Rough figures, taken from calculations and perturbed at random.

At the approximate r2SCAN+rVV10 with HSE06 band edges level, the CBO (Pb2ZrTiO6 − Cu2ZnSnSe4) for an I4mm PZT 50/50 (110) [perovskite (100)]/I-4 CZTSe(100) junction is about 2.27 eV.
The value we adopt for the approximate r2SCAN+rVV10 with HSE06 band edges CBO (BaTiO3 − ZnSe) of a R3m barium titanate (11-20)/F-43m zinc selenide (110) junction is about -1.57 eV.
We consider a R-3m GST124(0001)/I41/a CaZnF4(001) junction, for which the approximate r2SCAN+rVV10 with HSE06 band edges CBO (GeSb2Te4 − CaZnF4) is -2.45 eV.
Here the CBO (Ag2BaSnSe4 − MgSb2O6) for I222 Ag2BaSnSe4(001) on P42/mnm MgSb2O6(001) is given by approximate r2SCAN+rVV10 with HSE06 band edges as 0.13 eV.
The short answer is that the approximate r2SCAN+rVV10 with HSE06 band edges CBO (La4Ti3O12 − Ta3N5) for a R-3 La4Ti3O12(10-14)/Cmcm tantalum(V) nitride (110) junction is about -0.46 eV.
The approximate r2SCAN+rVV10 with HSE06 band edges value of the CBO (SrTiO3 − SrP) for Pm-3m SrTiO3(100) on P-62m SrP(10-10) is about -0.50 eV.
We report the approximate r2SCAN+rVV10 with HSE06 band edges CBO (BaTiO3 − MgAl2O4) for R3m BaTiO3(11-20) on Fd-3m MgAl2O4(110) as about -3.14 eV.
Entry for an I-42m copper zinc germanium selenide (001)/Fd-3m carbon(100) junction: approximate r2SCAN+rVV10 with HSE06 band edges CBO (Cu2ZnGeSe4 − C) = about -3.39 eV.
The entry for a C2/c Y2MoO6(100)/Pmc21 AlGaN2(100) [wurtzite (11-20)] junction records the approximate r2SCAN+rVV10 with HSE06 band edges CBO (Y2MoO6 − AlGaN2) as -1.72 eV.
Going by approximate r2SCAN+rVV10 with HSE06 band edges, the CBO (MgTiO3 − GdGaO3) for R-3 MgTiO3(10-14) on Pnma GdGaO3(100) (remark: 4f levels left out) should be -0.5 eV.
